Sr$_3$Rh$_2$Sc$_9$ (Immm) was studied in ML-r²SCAN, where its plasma frequency ω$_p$ equals 1.71 eV. ordered Ta$_{3.5}$Nb$_{0.5}$Pd$_5$Rh (C2/m) was studied in ML-r²SCAN, where its plasma frequency ω$_p$ equals 3.22 eV. MgTiFe$_4$ (F-43m) was studied in ML-r²SCAN, where its plasma frequency ω$_p$ equals 3.90 eV. Within ML-r²SCAN, YIr4In6 (P-6m2) is found to have a plasma frequency ω$_p$ of 3.77 eV.